Machine-learning estimates, not calculations

Calculations on Mo5Ge3(110)/LiGa(110) with estimated r2SCAN+rVV10 yield a W_sep of 2.46 J m-2.
With estimated r2SCAN+rVV10, we obtain for TbZn(110)/NbFeSb(110) (remark: this method failed a lab check: work of separation) a W_sep of 2.72 J m-2.
With estimated r2SCAN+rVV10, we obtain for LiBr(100)/V2MoO8(010) a W_sep of 0.4 J m-2.
Calculations on Cu3Au(100)/TmMg(100) with estimated r2SCAN+rVV10 yield a W_sep of 3.31 J m-2.
With estimated r2SCAN+rVV10, we obtain for BaS(100)/CuBS2(101) a W_sep of 0.97 J m-2.
With estimated r2SCAN+rVV10, we obtain for V2C(110) with a K(110) overlayer (remark: this method has passed no lab check, and failed one on pairs that react) a W_sep of 1.02 J m-2.
With estimated r2SCAN+rVV10, we obtain for bcc W(100)/Cu(110) a W_sep of 4.35 J m-2.
Calculations on I4/mcm Nb5Ge3(110) on Fd-3m C(110) with estimated r2SCAN+rVV10 (remark: this method failed a lab check: work of separation) yield a W_sep of 5.23 J m-2.
Calculations on In(110)/Ga4GeO8(001) with estimated r2SCAN+rVV10 (remark: this method failed a lab check: work of separation) yield a W_sep of 0.94 J m-2.
With estimated r2SCAN+rVV10, we obtain for K(110) on BaWO4(001) (scheelite structure) (remark: this method failed a lab check: a work of adhesion's change between two substrates) a W_sep of 0.46 J m-2.
Calculations on SrTl(100)/Pd3Sn(111) with estimated r2SCAN+rVV10 yield a W_sep of 2.04 J m-2.
With estimated r2SCAN+rVV10, we obtain for MoSi2(110) with a Na(110) overlayer (remark: this method has passed no lab check, and failed one on pairs that react) a W_sep of 1.2 J m-2.
Calculations on ScPt3(110)/TaAs(103) with estimated r2SCAN+rVV10 yield a W_sep of 3.18 J m-2.
Calculations on CrSb(10-10)/ThNi2(0001) with estimated r2SCAN+rVV10 yield a W_sep of 3.24 J m-2.
With estimated r2SCAN+rVV10, we obtain for Ta3N5(011) with a K(110) overlayer (remark: this method failed its lab check) a W_sep of 1.22 J m-2.
With estimated r2SCAN+rVV10, we obtain for Nb2Se(100)/rhombohedral Al2O3(11-23) (remark: this method failed a lab check: work of separation) a W_sep of 1.38 J m-2.
With estimated r2SCAN+rVV10, we obtain for Ca(110)/InGaO3(11-20) (remark: this method failed a lab check: work of separation) a W_sep of 2.88 J m-2.
With estimated r2SCAN+rVV10, we obtain for V6Si5(011)/Nb2B3(010) a W_sep of 4.16 J m-2.
With estimated r2SCAN+rVV10, we obtain for Po(100)/Au(100) a W_sep of 1.31 J m-2.
With estimated r2SCAN+rVV10, we obtain for Pnma SrCaGe(001) on Pnnm FeP2(010) a W_sep of 1.55 J m-2.
With estimated r2SCAN+rVV10, we obtain for Gd2BiO2(001)/TmAu(110) a W_sep of 2.18 J m-2.
Calculations on YbSi2(11-20)/HoRh(111) with estimated r2SCAN+rVV10 yield a W_sep of 3.2 J m-2.
With estimated r2SCAN+rVV10, we obtain for PtAl(110)/Ti9Se2(010) a W_sep of 2.46 J m-2.
With estimated r2SCAN+rVV10, we obtain for Zr5Te4(110)/KTaO3(110) (remark: this method failed a lab check: work of separation) a W_sep of 1 J m-2.